According to ML-DFT-r2SCAN, amorphous La52Zr33Co15 oxide (remark: a learned potential made the glass) has a total dielectric constant (electronic + ionic) of 24. At the ML-DFT-r2SCAN level, amorphous Ir80Mg16P4 oxide (remark: a learned potential made the glass) shows a total dielectric constant (electronic + ionic) of 13. At the ML-DFT-r2SCAN level, amorphous S27Ge16Se41Te16 (remark: a learned potential made the glass) shows a total dielectric constant (electronic + ionic) of 10. According to ML-DFT-r2SCAN, amorphous germanium-phosphorus-tellurium-sulfur (21 at.% Ge, 15 at.% P, 52 at.% Te and 12 at.% S) (remark: a learned potential made the glass) has a total dielectric constant (electronic + ionic) of 22. At the ML-DFT-r2SCAN level, amorphous Mg63Se37 oxide (remark: a learned potential made the glass) shows a total dielectric constant (electronic + ionic) of 9. At the ML-DFT-r2SCAN level, amorphous gallium-germanium-sulfur (9 at.% Ga, 36 at.% Ge and 55 at.% S) (remark: a learned potential made the glass) shows a total dielectric constant (electronic + ionic) of 15. According to ML-DFT-r2SCAN, amorphous Hf14.5La12.4Zr8.5O64.6 (remark: a learned potential made the glass) has a total dielectric constant (electronic + ionic) of 23. At the ML-DFT-r2SCAN level, amorphous W18.1Bi8.9Ti1.7O71.2 (remark: a learned potential made the glass) shows a total dielectric constant (electronic + ionic) of 16. According to ML-DFT-r2SCAN, amorphous arsenic-antimony-tellurium-selenium (34 at.% As, 31 at.% Sb, 19 at.% Te and 16 at.% Se) (remark: a learned potential made the glass) has a total dielectric constant (electronic + ionic) of 31. According to ML-DFT-r2SCAN, amorphous Nb16.8Si10.1Zr3.7O69.5 (remark: a learned potential made the glass) has a total dielectric constant (electronic + ionic) of 13. According to ML-DFT-r2SCAN, a-SnO2-HfO2-SrO-In2O3 (molar ratio 48.6:23.8:19.5:8.1) (remark: a learned potential made the glass) has a total dielectric constant (electronic + ionic) of 15. According to ML-DFT-r2SCAN, amorphous Nb95B5 oxide (remark: a learned potential made the glass) has a total dielectric constant (electronic + ionic) of 23. According to ML-DFT-r2SCAN, amorphous germanium-antimony-selenium-sulfur (10 at.% Ge, 33 at.% Sb, 8 at.% Se and 49 at.% S) (remark: a learned potential made the glass) has a total dielectric constant (electronic + ionic) of 16. According to ML-DFT-r2SCAN, amorphous Ta23Sr9.8O67.2 (remark: a learned potential made the glass) has a total dielectric constant (electronic + ionic) of 16. According to ML-DFT-r2SCAN, amorphous Si15.3Al12.5Sr11.4O60.8 (remark: a learned potential made the glass) has a total dielectric constant (electronic + ionic) of 8. At the ML-DFT-r2SCAN level, amorphous Ta23.6Zn8.7O67.7 (remark: a learned potential made the glass) shows a total dielectric constant (electronic + ionic) of 18. According to ML-DFT-r2SCAN, amorphous gallium-silver-tellurium-sulfur (35 at.% Ga, 21 at.% Ag, 11 at.% Te and 33 at.% S) (remark: a learned potential made the glass) has a total dielectric constant (electronic + ionic) of 16. At the ML-DFT-r2SCAN level, amorphous Al29.9B5.9Sn3.5O60.7 (remark: a learned potential made the glass) shows a total dielectric constant (electronic + ionic) of 9. At the ML-DFT-r2SCAN level, amorphous Ni46Ti43Al11 oxide (remark: a learned potential made the glass) shows a total dielectric constant (electronic + ionic) of 19. At the ML-DFT-r2SCAN level, amorphous La72B28 oxynitride with 50% N (remark: a learned potential made the glass) shows a total dielectric constant (electronic + ionic) of 25. According to ML-DFT-r2SCAN, amorphous Hf31Ga41Se28 (remark: a learned potential made the glass) has a total dielectric constant (electronic + ionic) of 18. According to ML-DFT-r2SCAN, amorphous Zn23.5Si17.7O58.8 (remark: a learned potential made the glass) has a total dielectric constant (electronic + ionic) of 8. According to ML-DFT-r2SCAN, amorphous Si13.9Ti12.2Y8.7O65.2 (remark: a learned potential made the glass) has a total dielectric constant (electronic + ionic) of 13. According to ML-DFT-r2SCAN, amorphous Fe79Al15Zr6 oxide (remark: a learned potential made the glass) has a total dielectric constant (electronic + ionic) of 15. According to ML-DFT-r2SCAN, amorphous Al59Zr32Si9 oxide (remark: a learned potential made the glass) has a total dielectric constant (electronic + ionic) of 12. According to ML-DFT-r2SCAN, amorphous Hf89Si11 oxynitride with 50% N (remark: a learned potential made the glass) has a total dielectric constant (electronic + ionic) of 23. At the ML-DFT-r2SCAN level, amorphous germanium-tellurium-sulfur (11 at.% Ge, 63 at.% Te and 26 at.% S) (remark: a learned potential made the glass) shows a total dielectric constant (electronic + ionic) of 24. At the ML-DFT-r2SCAN level, amorphous Al18.9Mg8.2W6.3Si3.7O62.9 (remark: a learned potential made the glass) shows a total dielectric constant (electronic + ionic) of 9. At the ML-DFT-r2SCAN level, amorphous Pb28.8B13.3Al3.7O54.2 (remark: a learned potential made the glass) shows a total dielectric constant (electronic + ionic) of 16. According to ML-DFT-r2SCAN, amorphous silicon-selenium (52 at.% Si and 48 at.% Se) (remark: a learned potential made the glass) has a total dielectric constant (electronic + ionic) of 8. According to ML-DFT-r2SCAN, amorphous Ti59Si36Y5 oxynitride with 50% N (remark: a learned potential made the glass) has a total dielectric constant (electronic + ionic) of 21. At the ML-DFT-r2SCAN level, amorphous Zr26.7Hf9.9O44.4N19 (remark: a learned potential made the glass) shows a total dielectric constant (electronic + ionic) of 27.